Note: every value here is a machine-learned estimate of the named method's result; none was calculated or measured. Some random noise has been added.

When B at an interstitial site held at a monovacancy with four Bi substituted in its first shell in Ge (remark: all defects neutral) is treated with ML-estimated HSE06, the incremental interstitial binding energy is about 1.33 eV.
Using ML-estimated HSE06, we find that the interstitial binding energy (relative to the existing neutral cluster and a distant neutral interstitial, positive if bound) for the complex formed when a single Zr interstitial joins a monovacancy with three In substituted in its first shell in Si (Fd-3m) is about 1.3 eV.
Entry for an interstitial F atom bound to the BeV cluster in Ge: ML-estimated HSE06 interstitial trapping energy (energy before capture minus energy after, neutral charge states throughout) = about 2.71 eV.
The ML-estimated HSE06 result for the neutral-interstitial binding energy of Si (Fd-3m) containing one Pt atom in an interstitial position attached to a vacancy decorated with three Bi on adjacent substitutional sites is 1.1 eV.
In the case of the Te_Si substitutional defect in the first coordination shell of the B_i defect in Si, the neutral complex binding energy from ML-estimated HSE06 is 1.0 eV.
The ML-estimated HSE06 functional places the binding energy for the B-on-Si substitution as a nearest neighbour of a substitutional Ca atom in silicon (remark: all defects neutral) at 1.21 eV.
The ML-estimated HSE06 number for the defect-defect binding energy of the Co interstitial and one Mg atom in place of a host Ge atom in adjacent positions in the Ge (Fd-3m) lattice (remark: all defects neutral) is 1.57 eV.
In ML-estimated HSE06, the total binding energy (fully separated minus clustered, neutral charge states throughout) associated with the vacancy-dopant cluster Mg3InV in silicon is 6.00 eV.
Applied to O occupying one Si site adjacent to a substitutional Sc atom in silicon, ML-estimated HSE06 gives the neutral-pair binding energy as 3.4 eV.
With ML-estimated HSE06, the pair stabilization energy (energy saved by combining two neutral defects into a neutral complex) for the nearest-neighbour pair of Co substituting for Ge and substitutional Sn on the Ge site in Ge (Fd-3m) is 0.17 eV.
If you need the defect-pair binding energy for the 1NN complex of Nb at an interstitial site with Au occupying one Si site in Si (Fd-3m) (remark: all defects neutral), ML-estimated HSE06 gives 1.92 eV.
[ML-estimated HSE06] The trap binding energy (last interstitial only, all species neutral, positive if trapped) for the W_i defect held at a vacancy with one C on neighbouring lattice sites in Si is about 4.0 eV.
The ML-estimated HSE06 prediction for the stepwise interstitial binding energy of the defect in Si (Fd-3m) made by adding interstitial H to the vacancy-dopant cluster Bi2V (remark: all defects neutral) is 2.3 eV.
